All results below come from a machine-learned surrogate that estimates what the named method would give; none is a calculation or measurement. Some random noise has been added.

For SnO2 (P42/mnm) with a single Ru interstitial sitting right next to interstitial Mo, estimated HSE06 gives the pair binding energy (neutral charge states, negative if unbound) as 0.18 eV.
Estimated HSE06 binding energy (energy released when two neutral defects form a neutral pair) for a defect pair in monolayer WS2 with In on the W sublattice next to the S vacancy: about 1.5 eV.
The pairwise binding energy for the Ru_i defect next to a single Pd interstitial in SnO (remark: all defects neutral), according to estimated HSE06, is 0.4 eV.
If estimated HSE06 is used for Mo on the Ti sublattice and one vanadium atom in an interstitial position side by side in tetragonal SrTiO3, the resulting complex binding energy (sum of the two neutral formation energies minus that of the neutral pair) is 2.4 eV.
With estimated HSE06, the pair binding strength (energy by which the neutral pair lies below its separate neutral constituents) for Br substituting for O as a nearest neighbour of Cu occupying one In site in In2O3 is 2.6 eV.
The table lists the estimated HSE06 pair binding strength (energy by which the neutral pair lies below its separate neutral constituents) for a defect pair in InGaAs2 (P-4m2) with the Hf interstitial next to a single Na interstitial as 0.56 eV.
With estimated HSE06, the neutral-pair binding energy for the Fe_i defect and one C atom in place of a host N atom in adjacent positions in the Si3N4 (P63/m) lattice is about 4.2 eV.
The short answer is that the estimated HSE06 pair binding energy for the nearest-neighbour configuration of a single Cl interstitial and a single Mg atom replacing Ca in CaF2 (Fm-3m) (remark: all defects neutral) is 2.3 eV.
The estimated HSE06 binding energy (separated minus paired, all defects neutral) for the 1NN complex of the Pt interstitial with the Ni_i defect in Al2O3 (R-3c) is about 2.0 eV.
The binding energy that estimated HSE06 assigns to a single Sb atom replacing O with a single C interstitial as its nearest neighbour in α-quartz SiO2 (remark: all defects neutral) is about 2.9 eV.
We consider the S interstitial and the Al monovacancy on neighbouring sites in θ-Al2O3 (remark: all defects neutral), for which the estimated HSE06 pairwise binding energy is 8.4 eV.
Question: For the 1NN complex of a single N atom replacing Te with interstitial Sc in zinc-blende ZnTe (remark: all defects neutral), what is the pair binding energy in estimated HSE06? Answer: about 2.7 eV.
Property: pair binding energy; system: the nearest-neighbour configuration of one W atom in place of a host Zn atom and substitutional Sc on the Zn site in InGaZnO4 (P2/m) (remark: all defects neutral); estimated HSE06 value: about -0.18 eV.
For the neutral binding energy (referenced to the two isolated neutral defects, positive if pairing is favoured) of the Ca-on-Zn substitution paired with the Co-on-Zn substitution at nearest-neighbour distance in ZnS, estimated HSE06 yields 0.9 eV.
Applied to Y occupying one Ga site with a single vanadium atom replacing Ga as its nearest neighbour in GaP (F-43m), estimated HSE06 gives the neutral-state binding energy as 0.6 eV.
For the defect-pair binding energy (all species neutral, positive for attraction) of the first-neighbour pair formed by Au on the Ga sublattice and the C_Ga substitutional defect in zinc-blende GaP, estimated HSE06 yields 1.7 eV.
